Surrogate-model predictions

Task: estimate the surrogate HSE06 result for Lu on Hf's site next to interstitial Cr in monoclinic HfO2 (space group P21/c) (remark: shallow levels aren't counted).
Answer: transition level above valence band (0/-1) 4.03 eV